compound & symmetry & method & estimated band gap [eV] \\
\hline
Ta$_2$Be$_2$O$_7$ & P-1, #2 & ML-DFT-r2SCAN & 3.94 \\
Zr18H18NiN8O16 & P-1 & ML-r2SCAN+rVV10 & 1.52 \\
AgSbAs$_2$ & C2/m, #12 & ML-DFT-r2SCAN & 0.00 \\
MoTi$_6$La$_5$Ca$_2$O$_{23}$ & P3m1, #156 & ML-r2SCAN+U & 1.26 \\